Surrogate-model predictions

A Ni interstitial beside Y replacing a Ga atom in wurtzite GaN was studied in ML-predicted HSE06 (remark: shallow levels aren't counted), where its transition level above valence band (+1/0) equals 1.87 eV.
Within ML-HSE06, a nearest-neighbor pair of an extra, interstitial F atom and an extra, interstitial Cu atom in monoclinic ZrO2 (remark: shallow levels aren't counted) is found to have a +1/0 thermodynamic level (from VBM) of 2.56 eV.
A single O vacancy directly beside substitutional C on the O site in theta-Al2O3 was studied in surrogate HSE06 (remark: shallow levels aren't counted), where its transition level above valence band (+6/+5) equals 0.53 eV.
W on the Al sublattice directly beside interstitial Mn in wurtzite AlN in P63mc was studied in ML-estimated HSE06 (remark: shallow levels aren't counted), where its +3/+2 level, VBM-referenced equals 1.54 eV.
Interstitial Ni and one N atom in an interstitial position on neighbouring sites in monoclinic HfO2 was studied in ML-predicted HSE06 (remark: shallow levels aren't counted), where its +4/+3 ionization level above the VBM equals 1.32 eV.
Within ML-predicted HSE06, the N interstitial and C substituting for O side by side in Hf0.5Zr0.5O2 in hafnia's polar orthorhombic form, with Hf and Zr in alternate (001) planes (remark: shallow levels aren't counted) is found to have a position of the 0/-1 level above the VBM of 3.56 eV.
Within ML-estimated HSE06, an extra Fe atom between lattice sites immediately neighbouring Bi on the Si sublattice in diamond cubic Si in Fd-3m (remark: shallow levels aren't counted) is found to have a +2/+1 charge-state transition energy above the VBM of 0.33 eV.
A single H interstitial with Ge substituting for Si as its nearest neighbour in 4H-SiC was studied in ML-predicted HSE06 (remark: shallow levels aren't counted), where its +1/-1 charge-state transition energy above the VBM equals 1.85 eV.